Estimates, from a fitted model

# ML-estimated volume per atom [Å³]; ML-estimated melting temperature [K]; ML-estimated bulk modulus K [GPa]; ML-estimated coefficient of thermal conductivity [W/(m K)]
Cs$_{3}$Ge$_{3}$Hf (No. 14) is 36.7, 943, 17, 0.69
H4Pb5SNClNb3 is 17.93, 968, 61, 2.84
CaPr2O4 is 15.27, 2248, 110, 2.11
Al$_{2}$Ti$_{16}$C$_{6}$Se$_{5}$N$_{2}$ is 13.37, 2275, 160, 5.7
BiTeP is 28.3, 730, 41, 1.36
TePI3Cl6 (P21/c) is 33.3, 388, 10, 0.61
CaSiAs is 23.3, 1501, 56, 9.2
TbCdNi is 20.2, 1195, 77, 18.8
Ca$_{3}$MnIr$_{2}$O$_{9}$ is 11.24, 1692, 170, 2.75
ordered Cd$_{0.5}$Hg$_{1.5}$C$_{3}$N$_{3}$ClO$_{3}$ is 17.03, 614, 22, 1.20
Mg3Mn3Cr2O10 is 10.65, 2134, 170, 5.8
C$_{4}$H$_{3}$NiCl$_{2}$N$_{2}$ is 13.41, 610, 17, 3.29
Bi2Ge0.69O5Si0.31 is 14.24, 1288, 80, 1.28
Sr$_{2}$CuCs$_{6}$O$_{6}$ is 24.9, 1115, 35, 0.79
V$_{2}$AgBi$_{3}$O$_{10}$ is 14.60, 1175, 66, 1.14
H$_{30}$Ir$_{2}$HgN$_{10}$Cl$_{10}$ is 11.61, 494, 19, 1.33
AgGePtO2 (Cmc21) is 14.57, 1163, 120, 1.75
RuH$_{8}$SO$_{8}$ is 8.97, 547, 31, 1.85
EuSr₃P₃S₃Cl₃₅ is 28.2, 443, 12, 0.78
Gd$_{3}$SiS$_{6}$Cl is 22.0, 1605, 62, 1.01
CsPdTe is 34.1, 1021, 29, 6.2
LiHf$_{3}$ is 20.9, 1675, 90, 20.5
indium oxide iodide (InOI) is 24.8, 1173, 33, 2.81
Sr$_{2}$P$_{2}$H$_{10}$S$_{11}$CCl$_{2}$ is 17.69, 653, 20, 0.85
MnNaCl$_{5}$ (No. 40) is 25.0, 512, 14, 1.03
Ca4S3Se (C2/m) is 23.8, 2464, 59, 8.3
Ru0.85Ni0.15 is 13.25, 2147, 290, 68
K$_{3}$Ta$_{2}$TlCuF$_{18}$ is 15.19, 757, 25, 0.95
CoBiS$_{2}$Cl is 21.1, 1016, 42, 1.21
LiGaH12C4 is 9.88, 327, 9, 2.13
Ba3GdIn0.99Al0.01S6 is 26.5, 1708, 52, 0.84
Nd$_{2}$Hf$_{3}$Ag$_{9}$P$_{7}$ is 18.74, 1574, 100, 3.53